# ML estimates for possibly hypothetical materials (not simulated directly)

[ML-r2SCAN+rVV10 with HSE06 band edges] CdInPS in R3m, rhombohedral, Li-on-Cd substitution (LiCd) (remark: further charges may be stable): trap level E_t − E_v (0/−) = 0.14 eV
[ML-HSE] Sr15BeGaAs7S7 in R3m, rhombohedral, As antisite on the S site (AsS) (remark: further charges may be stable): trap level E_t − E_v (0/−) = 0.20 eV
[ML-DD-RSH-CAM] CoGa2TeO6 in C2/c, monoclinic, O monovacancy (VO) (remark: further charges may be stable): trap level E_t − E_v (0/−) = 3.83 eV
[ML-DD-RSH-CAM] Na2Ga2Te3Se in C2, monoclinic, Te monovacancy (VTe) (remark: further charges may be stable): trap level E_t − E_v (0/−) = 2.14 eV
[ML-HSE] Ca3Ce2ThAs6 in C2/m, O on As's site (remark: further charges may be stable): trap level E_t − E_v (0/−) = 1.13 eV
[ML-HSE] CaTiF6 in R-3m, S on F's site (remark: further charges may be stable): trap level E_t − E_v (0/−) = 4.82 eV
[ML-r2SCAN+rVV10 with HSE06 band edges] Cs2LiAmBr6 in Fm-3m, cubic, Am monovacancy (VAm) (remark: further charges may be stable): trap level E_t − E_v (0/−) = 1.33 eV
[ML-HSE] Zr3Sn2Se8 in C2/m, monoclinic, Al-on-Zr substitution (AlZr) (remark: further charges may be stable): trap level E_t − E_v (0/−) = 0.00 eV
[ML-HSE] Cu2HfTe2Se in C2/m, monoclinic, Nb-on-Hf substitution (NbHf) (remark: further charges may be stable): trap level E_t − E_v (0/−) = 0.78 eV
[ML-HSE] Nb2Pd3Se8 in Pbam, Pd vacancy (remark: further charges may be stable): trap level E_t − E_v (0/−) = 0.65 eV
[ML-HSE] Sr2ScN2F in Pnma, orthorhombic, Pd-on-Sc substitution (PdSc) (remark: further charges may be stable): trap level E_t − E_v (0/−) = 1.49 eV
[ML-r2SCAN with HSE06 band edges] Ca2PbO4 in I4/mmm, Bi on Pb's site (remark: further charges may be stable): trap level E_t − E_v (0/−) = 2.07 eV